ML-r2SCAN + spin-orbit coupling predicts that monoclinic RbAcP2O7 (space group P21/c) has a conduction-band spin-splitting coefficient α of 0.0000 eV Å.

ML-r2SCAN meta-GGA gives Ga4Si3N8 (space group P3m1) a net magnetic moment μ of 0.000 Bohr magnetons per atom.